crystal  theory  remark  n-type Schottky barrier height [eV]
monolayer TiS$_3$ supported on Co(10-10)  ML-r²SCAN+rVV10 with HSE06 band edges  this method failed a lab check  0.14
monolayer BiOCl supported on Mg(0001)  ML-r²SCAN+rVV10 with HSE06 band edges  this method failed a lab check  -0.46
monolayer MoSSe (Se side down) supported on Cd(10-10)  ML-r²SCAN+rVV10 with HSE06 band edges  this method failed a lab check  0.68
monolayer InSe supported on Sc(10-10)  ML-r²SCAN+rVV10 with HSE06 band edges  this method failed a lab check  0.94
monolayer HfSe$_2$ supported on TaN(100)  ML-r²SCAN+rVV10 with HSE06 band edges  this method failed a lab check  0.16
monolayer WSSe (Se side down) on Zr(0001)  ML-r²SCAN+rVV10 with HSE06 band edges  this method failed a lab check  0.73
monolayer α-In$_2$Se$_3$ (octahedral In down) supported on ZrTe$_2$  ML-r²SCAN+rVV10 with HSE06 band edges  this method failed a lab check  -0.11
monolayer ZrSe2 on In(101)  ML-r²SCAN+rVV10 with HSE06 band edges  this method failed a lab check  0.21
monolayer HfSe2 on TaSe2  ML-r²SCAN+rVV10 with HSE06 band edges  this method failed a lab check  0.77
monolayer TiS$_3$ supported on Rh(111)  ML-r²SCAN+rVV10 with HSE06 band edges  this method failed a lab check  0.21
monolayer MoSi$_2$N$_4$ supported on IrO$_2$(110)  ML-r²SCAN+rVV10 with HSE06 band edges  this method failed a lab check  1.63
monolayer MoTe$_2$ supported on TaS$_2$  ML-r²SCAN+rVV10 with HSE06 band edges  this method failed a lab check  1.43
monolayer Sb$_2$Te$_3$ supported on Ag(110)  ML-r²SCAN+rVV10 with HSE06 band edges  this method failed a lab check  -0.32
monolayer PdSe2 on W(100)  ML-r²SCAN+rVV10 with HSE06 band edges  this method failed a lab check  1.27
monolayer Bi2Se3 on HfSiS  ML-r²SCAN+rVV10 with HSE06 band edges  this method failed a lab check  -0.56
monolayer PtS$_2$ supported on Cu(100)  ML-r²SCAN+rVV10 with HSE06 band edges  this method failed a lab check  1.03
monolayer ZrSe$_3$ supported on Bi(0001)  ML-r²SCAN+rVV10 with HSE06 band edges  this method failed a lab check  0.41
monolayer WSe$_2$ supported on Cu(100)  ML-r²SCAN+rVV10 with HSE06 band edges  this method failed a lab check  0.71
monolayer GaS supported on VN(100)  ML-r²SCAN+rVV10 with HSE06 band edges  this method failed a lab check  0.40
monolayer Bi$_2$Se$_3$ supported on Ag(110)  ML-r²SCAN+rVV10 with HSE06 band edges  this method failed a lab check  -0.89
monolayer α-In2Se3 (octahedral In down) on Zr(0001)  ML-r²SCAN+rVV10 with HSE06 band edges  this method failed a lab check  0.40
monolayer SnS supported on Pb(111)  ML-r²SCAN+rVV10 with HSE06 band edges  this method failed a lab check  0.77
monolayer ZrS2 on Ag(111)  ML-r²SCAN+rVV10 with HSE06 band edges  this method failed a lab check  0.29
monolayer α-In2Se3 (octahedral In down) on Al(100)  ML-r²SCAN+rVV10 with HSE06 band edges  this method failed a lab check  -0.01